# Properties predicted by machine learning for materials that may not exist

We ran ML-r2SCAN on orthorhombic Sr$_{4}$NiSn$_{8}$ (Pmm2) and found that its bulk modulus is 39.9 GPa.